Surrogate-model predictions for materials that may not exist.

TaV3Fe4MoO16 [P42/mnm], 300 K by ML-r2SCAN+U → κL (isotopically pure) 5 W/(m·K)
GaAlTa2O8 [I-4], 300 K by ML-r2SCAN → κL (isotopically pure) 7 W/(m·K)
Ba4Ga6O12Te [I-43m], 300 K by ML-r2SCAN → κL (isotopically pure) 1.1 W/(m·K)
Fr2Na2Mg2SiF12 [Cmc21] by ML-r2SCAN → isotopically pure average lattice thermal conductivity at 300 K (r2SCAN, BTE) 1.0 W/(m·K)
ZnBeMo2N4 [P21], 300 K by ML-r2SCAN → κL (isotopically pure) 19 W/(m·K)
MgInCrO4 [P4122], 300 K by ML-r2SCAN+U → κL (isotopically pure) 25 W/(m·K)
DySc2Zn2InS8 [Imma] by ML-r2SCAN → isotopically pure average lattice thermal conductivity at 300 K (r2SCAN, BTE) 5 W/(m·K)
Mg3Mn4Ge3Bi2O18 [P1], 300 K by ML-r2SCAN → κL (isotopically pure) 2.3 W/(m·K)
Rb2Y2Te3Se [P1] by ML-r2SCAN → isotopically pure average lattice thermal conductivity at 300 K (r2SCAN, BTE) 1.3 W/(m·K)
Li3Zn2SbO6 [C2/m] by ML-r2SCAN → isotopically pure average lattice thermal conductivity at 300 K (r2SCAN, BTE) 3 W/(m·K)
Sr3PbF10 [Cmcm] by ML-r2SCAN → isotopically pure average lattice thermal conductivity at 300 K (r2SCAN, BTE) 1.3 W/(m·K)
FrP5 [Pmc21], temperature: 300 by ML-r2SCAN → isotopically pure average lattice thermal conductivity at 300 K (r2SCAN, BTE) 0.9 W/(m·K)
BeMnN2 [R-3m], 300 K by ML-r2SCAN → κL (isotopically pure) 28 W/(m·K)
AgS [Pbca], at 300 K by ML-r2SCAN+rVV10 → κL (isotopically pure) 0.9 W/(m·K)
Cu2CdZn2Si2Te8 [P-4], temperature: 300 by ML-r2SCAN → isotopically pure average lattice thermal conductivity at 300 K (r2SCAN, BTE) 4 W/(m·K)
Ca5Te4Se [P3m1], 300 K by ML-r2SCAN+rVV10 → κL (isotopically pure) 2.1 W/(m·K)